Compound	Space group	Case	Method	Remark	Result
amorphous SiO2/HfO2 interface modified by an oxide layer of 75 at.% Te and 25 at.% Tl on a cation basis	-	-	ML-DFT (r2SCAN)	a learned potential made the glass; this method failed a lab check; the HfO2 is largely crystalline	Vth change -0.972 V
CsInI4(001) slab	#137	-	ML-r2SCAN+rVV10	-	surface energy σ 0.14 J m-2
Ca3PbTe4	Pmmm	-	ML-DFT (r2SCAN)	-	Tr(κL)/3 of the isotopically pure material at 300 K (BTE, r2SCAN functional) 3.5 W m⁻¹ K⁻¹
Zr3PdGa3	#63	-	ML-DFT (r2SCAN)	-	modulus of elasticity in shear 65 GPa
two-layer CdC4N2H4Br2	-	-	ML-r2SCAN+rVV10	this method failed a lab check	separation energy per unit area 0.280 J m-2
amorphous Si0.46Sr0.32Y0.22O1.57	-	-	ML-DFT (r2SCAN)	a learned potential made the glass	formation energy -3.28 eV per atom
Pt3Bi2S2	#199	-	ML-DFT (r2SCAN)	-	modulus of elasticity in shear 13.7 GPa
TiPt2F8	C2/m	-	ML-hybrid DFT (HSE06)	-	optical dielectric constant 3.24
non-crystalline (MgO)0.5(SiO2)0.436(Al2O3)0.048(Y2O3)0.016	-	-	ML-DFT (r2SCAN)	a learned potential made the glass	estimated Eg including tail states 4.26 eV
ZnPO4·H2O	P-1	-	ML-DFT (r2SCAN)	without LO-TO splitting	ω_max(Γ) 3775 cm^-1
Na (110) bonded to MgF2 (100)	-	-	ML-r2SCAN+rVV10	this method failed a lab check	interface separation energy 0.28 J m-2
Sc2Zr2O7/1L WS2 gate stack	-	-	ML-r2SCAN with hybrid band edges	a learned potential made the glass; this method failed a lab check	conduction band offset ΔEc (positive if lower in WS2) 1.88 eV
KLu2CuS4(001) slab	#63	-	an ML model of the study of adsorption in HSE06 (starting from r2SCAN's structures)	-	energy of oxygen adsorption with the Heyd–Scuseria–Ernzerhof (HSE06) functional 1.41 eV
amorphous Nb50Sb6Te40Se4	-	-	ML-r2SCAN+rVV10	a learned potential made the glass	formation energy -0.24 eV per atom
RbBi2VO6	Cc	O vacancy	ML-DD-RSH-CAM	further charges may be stable	(0/−1) CTL above the VBM 4.26 eV
B6IrRu2O15	#165	-	ML-DFT (r2SCAN)	-	bulk modulus K 177 GPa